{"compound": "Ta5W2", "space_group": "R-3m", "system": "(10-17) surface", "method": "ML-r2SCAN+rVV10", "vacuum work function [eV]": 4.73}
{"compound": "KTa0.5Sb0.5O3/K0.5Na0.5SbO3 on SrTiO3(001)", "method": "an ML model of a dielectric-dependent hybrid with spin–orbit coupling", "remark": "this method failed a lab check", "valence band step from K0.5Na0.5SbO3 to KTa0.5Sb0.5O3 [eV]": -0.04}
{"compound": "cubic Ba2GaNbO6", "space_group": "Fm-3m", "system": "Dy-on-Ba substitution", "method": "ML-r2SCAN with HSE06 band edges", "remark": "further charges may be stable; 4f levels left out", "transition level ε(+/0) measured from the VBM [eV]": 4.04}
{"compound": "rhombohedral Rb6SnTe2O7F8", "space_group": "R3", "method": "ML-DFT-r2SCAN", "CBM effective mass [m_0]": 0.76}